Surrogate-model predictions

At the surrogate HSE06 level, Ti on the Si site paired with Cl on the Si site in 4H-SiC shows a binding energy (positive if they attract) (Cl_Si(+3) + Ti_Si(0) → Cl_Si–Ti_Si(+3)) of 0.13 eV.